{"formula": "amorphous Si34Ba29B29La8 oxide", "xc": "ML-r2SCAN with HSE06's shift", "remark": "a learned potential made the glass; this method failed a lab check", "estimated Tauc gap [eV]": 6.3}
{"formula": "amorphous Cu67Ga33 oxide", "xc": "ML-r2SCAN with HSE06's shift", "remark": "a learned potential made the glass; this method failed a lab check", "estimated Tauc gap [eV]": 3.1}
{"formula": "non-crystalline Ag5Ga11Ge13Se71", "xc": "ML-r2SCAN with HSE06's shift", "remark": "a learned potential made the glass; this method failed a lab check", "estimated Tauc gap [eV]": 1.3}
{"formula": "amorphous Nb65Hf35 oxide", "xc": "ML-r2SCAN with HSE06's shift", "remark": "a learned potential made the glass; this method failed a lab check", "estimated Tauc gap [eV]": 4.3}
{"formula": "amorphous Ge50S26Te24", "xc": "ML-r2SCAN with HSE06's shift", "remark": "a learned potential made the glass; this method failed a lab check", "estimated Tauc gap [eV]": 0.5}
{"formula": "non-crystalline Ge28Se46Si26", "xc": "ML-r2SCAN with HSE06's shift", "remark": "a learned potential made the glass; this method failed a lab check", "estimated Tauc gap [eV]": 1.2}
{"formula": "non-crystalline Ga27Ge59Si14", "xc": "ML-r2SCAN with HSE06's shift", "remark": "a learned potential made the glass; this method failed a lab check", "estimated Tauc gap [eV]": 0.8}
{"formula": "non-crystalline Si0.95W0.05OxNy (N/(N+O) = 0.4)", "xc": "ML-r2SCAN with HSE06's shift", "remark": "a learned potential made the glass; this method failed a lab check", "estimated Tauc gap [eV]": 4.2}
{"formula": "non-crystalline B2O3-ZnO-MgO (31.8 mol% ZnO and 16.7 mol% MgO, balance B2O3)", "xc": "ML-r2SCAN with HSE06's shift", "remark": "a learned potential made the glass; this method failed a lab check", "estimated Tauc gap [eV]": 5.6}
{"formula": "non-crystalline SiO2-ZnO-PbO-Ta2O5 (32.3 mol% ZnO, 20.8 mol% PbO and 4.2 mol% Ta2O5, balance SiO2)", "xc": "ML-r2SCAN with HSE06's shift", "remark": "a learned potential made the glass; this method failed a lab check", "estimated Tauc gap [eV]": 4.4}
{"formula": "amorphous Ge24Se51Te25", "xc": "ML-r2SCAN with HSE06's shift", "remark": "a learned potential made the glass; this method failed a lab check", "estimated Tauc gap [eV]": 1.2}
{"formula": "non-crystalline Hf0.91La0.05Y0.04O1.955", "xc": "ML-r2SCAN with HSE06's shift", "remark": "a learned potential made the glass; this method failed a lab check", "estimated Tauc gap [eV]": 5.5}